Estimated by a model fitted to DFT

* cubic Li (110)/orthorhombic TiGe2 (001): ML-predicted r2SCAN+rVV10 separation work 1.68 J/m2
* orthorhombic Zr3AlN (001)/cubic Na (100): ML-predicted r2SCAN+rVV10 separation work 1.05 J/m2
* tetragonal Ta2B (001)/tetragonal BaHfN2 (001): ML-predicted r2SCAN+rVV10 (remark: this method failed a lab check: work of separation) separation work 1.34 J/m2
* cubic CaSe (100)/cubic Hg3S2Cl2 (100): ML-predicted r2SCAN+rVV10 separation work 0.66 J/m2
* orthorhombic BiTi8O7 (010)/orthorhombic Sn2S3 (001): ML-predicted r2SCAN+rVV10 (remark: this method failed a lab check: work of separation) separation work 0.86 J/m2
* ReB2 (11−20) covered by Ir (111): ML-predicted r2SCAN+rVV10 (remark: this method has passed no lab check, and failed one on pairs that react) ideal work of separation (W_sep) 5.28 J/m2
* orthorhombic ZrSi (001)/orthorhombic Ag2BaSnS4 (010): ML-predicted r2SCAN+rVV10 (remark: this method failed a lab check: work of separation) separation work 1.48 J/m2
* rutile-structured SiO2 (100) covered by Al3Sc (111): ML-predicted r2SCAN+rVV10 (remark: this method failed a lab check: a work of adhesion's change between two substrates) ideal work of separation (W_sep) 0.43 J/m2
* tetragonal YSi2 (001)/cubic KCl (100): ML-predicted r2SCAN+rVV10 (remark: this method failed a lab check: work of separation) separation work 0.27 J/m2
* cubic TiN (100)/trigonal MgI2 (0001): ML-predicted r2SCAN+rVV10 (remark: this method failed a lab check: work of separation) separation work 0.35 J/m2
* tetragonal NbP (001)/cubic PrMg2 (111): ML-predicted r2SCAN+rVV10 separation work 2.96 J/m2
* Im-3m V(100) on P-6m2 WC(10-11): ML-predicted r2SCAN+rVV10 separation work 5.49 J/m2